Estimated by a model fitted to DFT

InP (F-43m), interstitially diffusing Au in charge state -1, zinc-blende by ML-estimated r2SCAN → diffusion barrier 0.71 eV
monoclinic HfO2, nearest-neighbor pair of an extra, interstitial O atom and a Lu atom occupying a Hf site by ML-HSE06 → fixed-charge binding energy for Lu_Hf(-1) + O_i(-2) → Lu_Hf–O_i(-3) -0.13 eV
quartz (SiO2) (P3221), nearest-neighbor pair of Sb on the Si site and a Nb atom occupying a Si site by ML-estimated HSE06 (remark: shallow levels aren't counted) → ε(0/-1) referenced to the valence band edge 5.45 eV
wurtzite AlN, Ga on Al's site next to Na on Al's site by surrogate HSE06 → binding energy (positive if they attract) (Ga_Al(0) + Na_Al(-2) → Ga_Al–Na_Al(-2)) -0.05 eV
zinc-blende ZnSe (F-43m), Al_Zn substitutional defect adjacent to Mg on the Zn sublattice by surrogate HSE06 → reaction energy gain for Al_Zn(+1) + Mg_Zn(0) → Al_Zn–Mg_Zn(+1) 0.07 eV
zinc-blende SiGe (F-43m), nearest-neighbor pair of interstitial Li and an As_Si substitution, an ordered alloy by ML-predicted HSE06 (remark: shallow levels aren't counted) → +2/0 charge-state transition energy above the VBM 0.84 eV
diamond-cubic Ge (Fd-3m), Ag on Ge's site next to interstitial Li by ML-HSE06 → E_B (neutral) 1.15 eV
ceria (CeO2), single O vacancy directly beside the Fe interstitial by surrogate HSE06 (remark: shallow levels aren't counted) → thermodynamic charge transition level (+4/+3) from the valence band 2.05 eV
monoclinic ZrO2, P occupying one Zr site adjacent to La on the Zr sublattice by estimated HSE06 → pair binding energy at total charge -4 -0.01 eV
beta-Ga2O3 (C2/m), K_Ga-Mn_Ga pair by ML-HSE06 → binding energy of the pair in charge state -3 -0.79 eV
TaC, C-site Pd with an adjacent C vacancy, rock-salt by ML-predicted r2SCAN → long-range migration barrier 4.09 eV
zircon, ZrSiO4, Li_Si-Li_Zr pair by ML-estimated HSE06 (remark: shallow levels aren't counted) → CBM-referenced depth of ε(-2/-3) 4.26 eV
2H-MoS2, complex of aluminum in place of one molybdenum atom and zirconium on the molybdenum site by ML-predicted HSE06 (remark: shallow levels aren't counted) → energy of the -2/-3 transition below the conduction band bottom 0.86 eV
wurtzite GaN, O atom occupying a N site next to a Cu interstitial by ML-predicted HSE06 → binding energy evaluated at the valence band's top -1.12 eV
Si (elemental silicon), vanadium in an interstitial position neighboring a substitutional platinum atom by surrogate HSE → binding energy (positive if they attract) (between neutral defects) 1.6 eV
bixbyite In2O3, Li at a site normally held by In in the first coordination shell of an extra Mn atom between lattice sites by estimated HSE06 → neutral complex dissociation energy 5.11 eV
corundum (Al2O3), phosphorus replacing an oxygen atom paired with a vacancy on the aluminum site by ML-HSE06 → complex binding energy, P_O(0) + v_Al(-3) → P_O–v_Al(-3) 0.91 eV
2H-WSe2 (P63/mmc), P on the Se site paired with an extra, interstitial Na atom by surrogate HSE06 → binding energy of the 0 complex 0.53 eV
alpha-quartz GeO2 (P3121), vacancy on the Ge site beside Ca in place of one Ge atom by ML-estimated HSE06 → fixed-charge binding energy for Ca_Ge(+1) + v_Ge(0) → Ca_Ge–v_Ge(+1) 3.76 eV
cubic BN, nearest-neighbor pair of a K_i interstitial and a Si_N substitution by ML-estimated HSE06 (remark: shallow levels aren't counted) → +3/+2 level relative to the VBM 0.03 eV
wurtzite ZnO, Be on Zn's site next to Zr on Zn's site by ML-estimated HSE06 → association energy for Be_Zn(0) + Zr_Zn(+2) → Be_Zn–Zr_Zn(+2) 0.16 eV
HfZrO4 (Pc), Sr substituting for Hf with the C_i defect as its nearest neighbour, an ordered alloy by estimated HSE06 → association energy for Sr_Hf(-2) + C_i(-2) → Sr_Hf–C_i(-4) -0.14 eV
4H-SiC (P63mc), complex of substitutional Au on the C sublattice and Ge at a Si site by ML-predicted HSE06 → energy released by the reaction Au_C(-1) + Ge_Si(0) → Au_C–Ge_Si(-1) 0.23 eV
zinc-blende ZnTe, Al occupying one Zn site immediately neighbouring Cu at an interstitial site by ML-estimated HSE06 (remark: shallow levels aren't counted) → E(+2/0) − E_VBM 1.51 eV
diamond, interstitial Ni adjacent to an extra Na atom between lattice sites by estimated HSE06 → binding energy of the pair in charge state +2 -0.88 eV
cuprite (Cu2O), arsenic in place of one oxygen atom next to a H_i interstitial by surrogate HSE06 (remark: shallow levels aren't counted) → position of the +1/0 level above the VBM 0.19 eV
rhombohedral LaAlO3 (R-3c), K on La's site next to Si on La's site by ML-estimated HSE06 → binding energy of the pair in charge state -3 0.07 eV
zinc-blende GaAs, one C atom in an interstitial position adjacent to the Y_Ga substitutional defect by ML-estimated HSE06 → energy released by the reaction Y_Ga(0) + C_i(-1) → Y_Ga–C_i(-1) 0.36 eV
cubic Y2O3 (Ia-3), Sr_Y-W_Y complex by surrogate HSE06 → association energy for Sr_Y(-1) + W_Y(-2) → Sr_Y–W_Y(-3) -0.35 eV
rutile SnO2 (P42/mnm), F on O's site next to Sr on Sn's site by ML-HSE06 (remark: shallow levels aren't counted) → location of ε(0/-1) above the valence band edge 0.93 eV